Machine-learning estimates, not calculations

ML-predicted r2SCAN gives the W_Zn–V_Zn complex in charge state 0 in ZnS (zinc-blende) a diffusion barrier of 1.94 eV. surrogate r2SCAN predicts that Re hopping via vacancies in Sc2O3 (space group Ia-3) (bixbyite, on Sc's site, paired with a vacancy of Sc, charge -4) has a kinetic barrier to long-range diffusion of 2.95 eV. ML-estimated r2SCAN predicts that substitutional Mn on the Ga sublattice diffusing with a Ga vacancy [+1] in GaN (space group P63mc) (wurtzite) has a kinetic barrier to long-range diffusion of 2.8 eV. ML-predicted r2SCAN gives the F interstitial, q = +1 in θ-Al2O3 a rate-limiting migration barrier of 1.21 eV. surrogate r2SCAN gives the +2 state of interstitial Pd in bulk 2H-WS2 a kinetic barrier to long-range diffusion of 1.08 eV. surrogate r2SCAN predicts that mobile interstitial He in TiN (rock-salt) has a migration barrier of 0.7 eV. ML-r2SCAN predicts that Ta_Pt bound to a nearest-neighbour Pt vacancy in fcc Pt has a migration energy of 1.46 eV. ML-predicted HSE06 predicts that N_O bound to a nearest-neighbour O vacancy with charge -1 in GeO2 (space group P42/mnm) (rutile) has a migration energy of 3.83 eV. ML-predicted r2SCAN predicts that Ru_int in the +4 charge state in tetragonal ZrO2 has an energy barrier for diffusion (excluding formation) of 2.69 eV. ML-predicted HSE06 gives Ge on interstitial sites [+4] in AlAs (zinc-blende) a migration barrier of 2.03 eV. ML-estimated HSE06 predicts that vanadium migration by the interstitial mechanism in SiC (space group F-43m) (3C, charge 0) has a migration barrier of 2.34 eV. ML-r2SCAN gives N_O + V_O complex in the 0 charge state in ZrSiO4 (space group I41/amd) (zircon-type) an energy barrier for diffusion (excluding formation) of 3.23 eV. ML-r2SCAN gives migration of interstitial Pt in Cu2O (space group Pn-3m) (cuprite, charge +1) a migration barrier of 0.73 eV. ML-estimated r2SCAN gives Ti-site Be with an adjacent Ti vacancy in charge state -6 in TiO2 (rutile) a long-range migration barrier of 1.34 eV. ML-predicted r2SCAN gives Au(Ir) diffusing via V(Ir) in Ir (space group Fm-3m) (fcc) a long-range migration barrier of 2.46 eV. ML-r2SCAN predicts that Ag(Ni) diffusing via V(Ni) in NiSi2 (space group Fm-3m) (fluorite-type) has a rate-limiting migration barrier of 3.12 eV.